| compound | space group | functional | formation energy [eV per atom] |
|---|---|---|---|
| Sr$_{3}$CdV$_{12}$O$_{32}$ | C2/m | ML-r2SCAN+U+rVV10 | -2.5 |
| MgLa2Te4 | I-42d | ML-DFT-HSE06 | -1.6 |
| KTmS2 | R-3m | ML-r2SCAN+rVV10 | -2.2 |
| Tl$_{2}$Se$_{3}$ | R-3m | ML-r2SCAN+rVV10 | -0.2 |
| Zr$_{2}$Nb$_{2}$In | C2/m | ML-DFT-r2SCAN | -0.1 |
| Dy2MoO6 | I41/acd | ML-DFT-r2SCAN | -3.2 |
| NiPtGa | Pnma | ML-DFT-r2SCAN | -0.5 |
| Ca$_{6}$La$_{2}$Zn$_{6}$CdRh$_{5}$ | C2/m | ML-DFT-r2SCAN | -0.5 |
| LiSi$_{4}$F$_{12}$ | I4/mmm | ML-DFT-r2SCAN | -3.1 |
| Cs$_{2}$NaMoF$_{6}$ | Fm-3m | ML-r2SCAN+U | -3.0 |
| C$_{3}$H$_{3}$CuN$_{2}$ | P2$_{1}$/c | ML-r2SCAN+rVV10 | 0.1 |
| Cu$_{4}$AgGe | P1 | ML-DFT-r2SCAN | 0.1 |